Approximate values from a learned model (not simulated directly)

Calculations on 1L InSe supported on Pd(110) with ML-r2SCAN+rVV10 yield an unrelaxed work of adhesion of 1.36 J m⁻².
With ML-r2SCAN+rVV10, we obtain for monolayer PtSe2 on RuAl(110) an unrelaxed work of adhesion of 1.81 J m⁻².
Calculations on 1L GeSe supported on NiSi2(111) with ML-r2SCAN+rVV10 yield an unrelaxed work of adhesion of 1.09 J m⁻².
Calculations on 1L GaTe supported on Pb(110) with ML-r2SCAN+rVV10 yield an unrelaxed work of adhesion of 0.32 J m⁻².
Calculations on monolayer BiOCl on Au(100) with ML-r2SCAN+rVV10 yield an unrelaxed work of adhesion of 0.40 J m⁻².
Calculations on 1L phosphorene supported on CuZn(110) with ML-r2SCAN+rVV10 yield an unrelaxed work of adhesion of 1.00 J m⁻².
Calculations on 1L Sb2Te3 supported on NiAl(110) with ML-r2SCAN+rVV10 yield an unrelaxed work of adhesion of 1.02 J m⁻².
Calculations on 1L WSSe (Se side down) supported on Y(10-10) with ML-r2SCAN+rVV10 yield an unrelaxed work of adhesion of 1.39 J m⁻².
With ML-r2SCAN+rVV10, we obtain for 1L GaSe supported on Pd(110) an unrelaxed work of adhesion of 1.24 J m⁻².
With ML-r2SCAN+rVV10, we obtain for 1L SnO supported on Al(100) an unrelaxed work of adhesion of 0.51 J m⁻².
With ML-r2SCAN+rVV10, we obtain for 1L InSe supported on ZrSiTe an unrelaxed work of adhesion of 0.26 J m⁻².
Calculations on 1L WS2 supported on Cd(0001) with ML-r2SCAN+rVV10 yield an unrelaxed work of adhesion of 0.44 J m⁻².
Calculations on 1L SnS2 supported on Ru(10-11) with ML-r2SCAN+rVV10 yield an unrelaxed work of adhesion of 7.18 J m⁻².
Calculations on monolayer ZrSe3 on TaC(100) with ML-r2SCAN+rVV10 yield an unrelaxed work of adhesion of 1.32 J m⁻².
With ML-r2SCAN+rVV10, we obtain for 1L phosphorene supported on HfSiS an unrelaxed work of adhesion of 0.31 J m⁻².
With ML-r2SCAN+rVV10, we obtain for 1L α-In2Se3 (tetrahedral In down) supported on Bi(0001) an unrelaxed work of adhesion of 0.24 J m⁻².
Calculations on 1L SnS supported on Td-MoTe2 with ML-r2SCAN+rVV10 yield an unrelaxed work of adhesion of 0.33 J m⁻².
Calculations on 1L α-In2Se3 (tetrahedral In down) supported on CoSi2(111) with ML-r2SCAN+rVV10 yield an unrelaxed work of adhesion of 0.31 J m⁻².
Calculations on 1L phosphorene supported on PdBi2 with ML-r2SCAN+rVV10 yield an unrelaxed work of adhesion of 0.42 J m⁻².
With ML-r2SCAN+rVV10, we obtain for 1L GaTe supported on As(0001) an unrelaxed work of adhesion of 0.21 J m⁻².
With ML-r2SCAN+rVV10, we obtain for 1L antimonene supported on Cu3Au(111) an unrelaxed work of adhesion of 1.13 J m⁻².
Calculations on 1L MoTe2 supported on Pd(110) with ML-r2SCAN+rVV10 yield an unrelaxed work of adhesion of 1.70 J m⁻².
With ML-r2SCAN+rVV10, we obtain for 1L SnO supported on ZrSiSe an unrelaxed work of adhesion of 0.34 J m⁻².
Calculations on monolayer MoSe2 on IrTe2 with ML-r2SCAN+rVV10 yield an unrelaxed work of adhesion of 0.32 J m⁻².
With ML-r2SCAN+rVV10, we obtain for monolayer GaSe on RhTe2 an unrelaxed work of adhesion of 0.26 J m⁻².
With ML-r2SCAN+rVV10, we obtain for 1L MoSe2 supported on NiSi2(110) an unrelaxed work of adhesion of 0.37 J m⁻².
Calculations on monolayer GeS on ZrSiTe with ML-r2SCAN+rVV10 yield an unrelaxed work of adhesion of 0.29 J m⁻².
With ML-r2SCAN+rVV10, we obtain for monolayer Sb2Te3 on Cu3Au(111) an unrelaxed work of adhesion of 1.01 J m⁻².
With ML-r2SCAN+rVV10, we obtain for 1L WSi2N4 supported on Cu(110) an unrelaxed work of adhesion of 0.50 J m⁻².
With ML-r2SCAN+rVV10, we obtain for 1L MoSe2 supported on In(001) an unrelaxed work of adhesion of 0.41 J m⁻².
With ML-r2SCAN+rVV10, we obtain for 1L GaTe supported on 1T-TaSe2 an unrelaxed work of adhesion of 0.26 J m⁻².
Calculations on 1L Sb2Te3 supported on Bi(01-12) with ML-r2SCAN+rVV10 yield an unrelaxed work of adhesion of 0.36 J m⁻².